Surrogate-model predictions

| Formula | System | Method | Remark | Result |
|---|---|---|---|---|
| Si-I | W on Si's site next to interstitial Li | estimated HSE06 | shallow levels aren't counted | thermodynamic +3/+2 level above the valence band 0.14 eV |
| polar orthorhombic HfO2 | Fe atom at an interstitial site beside Y on the Hf site | ML-estimated HSE06 | shallow levels aren't counted | +2/+1 ionization level above the VBM 2.06 eV |